the Cmcm CaAg(111)/P-3m1 TiS$_2$(0001) interface was studied in ML-r2SCAN+rVV10 with HSE06 band edges (remark: this method failed a lab check), where its n-type Schottky barrier equals 0.3 eV.

the P6$_3$/mmc PdTe(10-11)/Pnma Sb$_2$Se$_3$(100) interface was studied in ML-r2SCAN+rVV10 with HSE06 band edges (remark: this method failed a lab check), where its n-type Schottky barrier equals 0.5 eV.

Within ML-r2SCAN+rVV10 with HSE06 band edges, the Fm-3m TiC(100)/Cmc2$_1$ Zn$_2$PN$_3$(100) interface (remark: this method failed a lab check) is found to have an n-type Schottky barrier of 2.4 eV.

Within ML-r2SCAN+rVV10 with HSE06 band edges, the I4/mmm TiAl$_3$(101)/R-3m CsICl$_2$(01-12) interface, fit 2 (remark: this method failed a lab check) is found to have an n-type Schottky barrier of 1.8 eV.

Within ML-r2SCAN+rVV10 with HSE06 band edges, P63/mmc Ti2InN(0001) on Pm-3m BaSnO3(100), fit 2 (remark: this method failed a lab check) is found to have an n-type Schottky barrier of -0.8 eV.

monoclinic Co₂Al₉ (001)/cubic rubidium hexachloroplatinate (111) was studied in ML-r2SCAN+rVV10 with HSE06 band edges (remark: this method failed a lab check), where its n-type Schottky barrier equals 0.5 eV.

the I4/mcm Mo$_5$Si$_3$(101)/P6$_3$mc CdS(0001)A interface was studied in ML-r2SCAN+rVV10 with HSE06 band edges (remark: this method failed a lab check), where its n-type Schottky barrier equals 0.2 eV.

Within ML-r2SCAN+rVV10 with HSE06 band edges, Fd-3m YRh2(100) on P63/mmc MoS2(0001) (remark: this method failed a lab check) is found to have an n-type Schottky barrier of 0.6 eV.

P-3m1 Ta2C(01-11) on R-3c Al2O3(01-12), fit 3 was studied in ML-r2SCAN+rVV10 with HSE06 band edges (remark: this method failed a lab check), where its n-type Schottky barrier equals 3.7 eV.

the Fm-3m Ni(100)/R-3m RbLuS$_2$(10-14) interface was studied in ML-r2SCAN+rVV10 with HSE06 band edges (remark: this method failed a lab check), where its n-type Schottky barrier equals 0.8 eV.

Within ML-r2SCAN+rVV10 with HSE06 band edges, the Fd-3m LiZn(111)/P2$_1$/m PbTi$_3$O$_7$(001) interface (remark: this method failed a lab check) is found to have an n-type Schottky barrier of 0.6 eV.

Within ML-r2SCAN+rVV10 with HSE06 band edges, the Fm-3m Pd(111)/P-43m Cu$_3$TaSe$_4$(110) interface (remark: this method failed a lab check) is found to have an n-type Schottky barrier of 1.3 eV.